Neural-network predictions for real and hypothetical materials

With ML-r²SCAN+rVV10 and r²SCAN, we obtain for MgYb2S4 thiospinel a polaron effective mass mp* (holes) of 1.6 m_e.
Calculations on NaEuCd6 intermetallic (space group No. 187) with ML-r2SCAN meta-GGA yield a total magnetic moment per atom of 0.00 μB per atom.
With ML-r2SCAN meta-GGA, we obtain for La2Ga11IrPd intermetallic (space group No. 194) a transverse contraction ratio of 0.31.
Calculations on Cu4YB2S10O3 (space group No. 129) with ML-r2SCAN meta-GGA yield an average speed of sound of 3.1 km s⁻¹.
With ML-r2SCAN meta-GGA, we obtain for Ag3Au3Zn2 intermetallic (space group No. 63) an imaginary part of the dielectric constant due to interband transitions at 0.5 eV of 115.
With ML-r2SCAN meta-GGA, we obtain for Cu4SnSb (space group Pm) a density of states at the Fermi level of 0.29 per eV per atom.
Calculations on TbAuZnAs2 (terbium gold zinc arsenide) (space group No. 156) with ML-r2SCAN meta-GGA yield a ħω_p (intraband, unscreened) of 1.7 eV.
With ML-r2SCAN meta-GGA, we obtain for W3Nb8Ti4Sc9N24 (space group No. 65) a ħω_p (intraband, unscreened) of 3.7 eV.
With ML-r2SCAN meta-GGA, we obtain for Zr2MnFeSi2 (zirconium manganese iron silicide) (space group No. 26) a max. plasma freq. of 1.8 eV.
With ML-r²SCAN+rVV10 and r²SCAN, we obtain for TmMg3Ga6SiAgS16 (space group No. 19) a Fröhlich α (electrons) of 1.2.
Calculations on Mg2NbMoO6 (magnesium niobium molybdenum oxide) (space group No. 146) with ML-r²SCAN+U yield an energy change from FM to the most stable non-FM ordering of -5 meV per magnetic atom.
With ML-r²SCAN with HSE06 band edges, we obtain for interstitial Ge in BaCaGe (space group Pnma) (remark: further charges may be stable) a (−1/0) defect level below the bottom of the conduction band of 0.1 eV.